Estimates, from a fitted model

# ML-estimated thermal conductivity [W/m·K]; ML-estimated formation enthalpy [eV/atom]; ML-estimated melting point [kelvin]; ML-estimated Debye temperature [K]; ML-estimated Vickers hardness [HV]
PPdY | 3.08, -1.37, 1852, 320, 528
CrOS | 7.3, -1.49, 1520, 480, 923
DyMo2Te4 [Cc] | 1.54, -0.72, 1556, 220, 300
Bi₂O₁₀Ti₂W | 1.39, -2.33, 1379, 360, 522
orthorhombic AsCrZr [Pnma] | 5.3, -0.80, 2008, 410, 803
cubic NO₄Yb [Fm3̄m] | 3.24, -1.73, 1100, 340, 345
Mg₂Sn₀.₆Si₀.₄ | 4.04, -0.26, 1168, 420, 399
Cl₇CuHfRb | 0.80, -1.77, 764, 160, 131
Bi₂Cl₃I₆K₃ | 0.276, -1.12, 754, 130, 55
ClK₃O₁₉Sm₂W₄ | 1.79, -2.45, 1365, 290, 377
C₂CsLaO₆ | 1.44, -2.39, 1248, 290, 315
Ge₀.₉Ti₀.₁ | 14.2, -0.11, 847, 340, 542
AgRbSe | 0.88, -0.79, 1096, 180, 58
BrCl₂Li₅NRb | 1.13, -1.38, 890, 300, 176
Na8SnS6 | 1.67, -1.20, 1150, 290, 114
tetragonal S₃Tl [P4̄2₁m] | 0.97, -0.17, 640, 160, 73
P0.9Sb0.1 | 5.5, -0.03, 902, 300, 424
Cs₃GaS₃ | 0.63, -1.37, 1027, 150, 108
Cd₀.₈₇Be₀.₁₃O | 4.37, -1.51, 1532, 320, 471
InAs₀.₃₉Sb₀.₆₁ | 6.8, -0.20, 907, 220, 303
BaNd2Te4 | 1.03, -1.78, 1659, 180, 189
Cl₅RbSn₂ | 0.57, -1.41, 574, 170, 46.1
Hg₀.₀₉Cd₀.₉₁O | 3.70, -1.25, 1448, 310, 370
CoCuS₄Sn | 2.02, -0.53, 1130, 320, 367